Estimates from a network trained on simulations (not calculations).

Crystal; Space group; Functional; Volume per atom [A^3/atom]
ScZr₂AgN; P4/mmm; ML-DFT-r2SCAN; 17.6